Rough figures, taken from calculations and perturbed at random

approximate HSE gives a defect pair of a Sc dopant on a Hf site and a Ta dopant on a Hf site in ordered Hf0.5Zr0.5O2 [Pc, no. 7] (atomically ordered alloy) a binding energy E_b (positive if bound) for (Sc_Hf–Ta_Hf)^{0} from Sc_Hf^{-} + Ta_Hf^{+} of 0.04 eV.
approximate HSE gives a defect pair of a C interstitial and the F interstitial in 4H-SiC [P63mc, no. 186] a transition level ε(2-/3-) measured from the VBM of 2.66 eV.